orthorhombic CaLa3Rh2 in Pmc2_1 by ML-r2SCAN meta-GGA => plasma energy 2.20 eV
CaY2Ag2O5 in P21/m by ML-G0W0 with spin-orbit coupling => predicted bandgap energy 4.00 eV
OsO2 (110) covered by CoAl (110) by ML-r2SCAN+rVV10 (remark: this method failed a lab check) => W_sep 2.78 J m⁻²
Ca2Cu8Ag3Sb3S15 in I-42m by ML-r2SCAN meta-GGA => hole mass 1.29 m_0
interface of Al0.875Ga0.125As0.9375P0.0625 with InxAl1−xAs (x = 0.375) (substrate: GaAs(001)) by ML-HSE06 + SOC (remark: this method failed a lab check) => VBO (Al0.875Ga0.125As0.9375P0.0625 relative to In0.375Al0.625As) -0.32 eV
CsAuCl3 (100)/GaP (110) by ML-r2SCAN+rVV10 with HSE06 band edges => VBO (CsAuCl3 relative to GaP) -0.36 eV
orthorhombic BaLaAuSe2S in Cmcm by ML-r2SCAN+rVV10 (remark: without LO-TO splitting) => highest-frequency Γ mode without LO–TO splitting 245 cm^-1
interface of Al0.6875Ga0.3125As0.875Sb0.125 with In0.4375Al0.4375Ga0.125P (substrate: GaAs(001)) by ML-HSE06 + SOC (remark: this method failed a lab check) => CBO (In0.4375Al0.4375Ga0.125P relative to Al0.6875Ga0.3125As0.875Sb0.125) -0.11 eV
SrPdMg in P-6m2 by ML-r2SCAN+rVV10 => K0 43.2 GPa
CdMg4Te4O in Imm2, Li on Cd's site by ML-r2SCAN+rVV10 with HSE06 band edges (remark: further charges may be stable) => trap level Et − Ev (0/+1) 0.20 eV
tetragonal LiAg2PO4 in I-4 by ML-r2SCAN meta-GGA => electron effective mass m* 0.48 m_0
Mg2Zn15Co15O32 in P-1 by ML-r2SCAN meta-GGA => G 58 GPa
LiH (100)/BaSiF6 (11-20) by ML-r2SCAN+rVV10 with HSE06 band edges => VBO (LiH relative to BaSiF6) 5.31 eV
cubic ordered CdTe0.75Se0.25 in P-43m, La_Cd defect by ML-HSE06 hybrid DFT (remark: further charges may be stable) => trap level Et − Ev (0/+1) 1.44 eV
CaSn4S5 in I4/mmm by ML-r2SCAN meta-GGA => heat of formation -0.83 eV per atom
rhombohedral K3Na9Ag8As10 in R32, (0001) face, from the bulk band edges by ML-HSE06 hybrid DFT => ionization potential (IP) 2.92 eV
ScAl3 (100) on a BaSnO3 (100) substrate by ML-r2SCAN+rVV10 (remark: this method failed a lab check) => W_sep 2.88 J m⁻²
trigonal SrCd(CO3)2 in P321, La_Sr defect, in the growth limit that most favours this defect by ML-r2SCAN with HSE06 band edges (remark: further charges may be stable) => formation energy with the Fermi level at midgap -0.03 eV
triclinic Si32H18F4 in P-1 by ML-r2SCAN+rVV10 => electron effective mass m* 0.65 m_0
interface of AlxGa1−xAs (x = 0.875) with GaAs1−xPx (x = 0.1875) (substrate: GaAs(001)) by ML-HSE06 + SOC (remark: this method failed a lab check) => VBO (Al0.875Ga0.125As relative to GaAs0.8125P0.1875) -0.46 eV
monoclinic Cr2OF4 in C2/c by ML-r2SCAN+U (remark: without LO-TO splitting) => highest-frequency Γ mode without LO–TO splitting 682 cm^-1
cubic CdS in F-43m, (110) face, from the bulk band edges by ML-r2SCAN meta-GGA => ionization potential (IP) 6.29 eV
amorphous strontium silicon tantalum oxynitride (Sr0.69Si0.22Ta0.09O1.019N0.224) by an ML model of a learned potential => mass density (ρ) 4.50 g/cm3
Cmcm NiB(010) on Fm-3m Al(111) by ML-r2SCAN+rVV10 (remark: this method failed a lab check) => W_sep 2.70 J m⁻²